{"formula": "orthorhombic LaPt₅Ga₂", "sg": "Immm, no. 71", "xc": "ML-r2SCAN", "volume-normalised absorption cross-section of a small spherical particle in water over 400–700 nm [μm²/μm³]": 13.9}
{"formula": "rhombohedral Y₃Ag₃SbO₈", "sg": "R3̄m, no. 166", "xc": "ML-r2SCAN", "spectral reflectance R(λ) at 550 nm [%]": 12.1}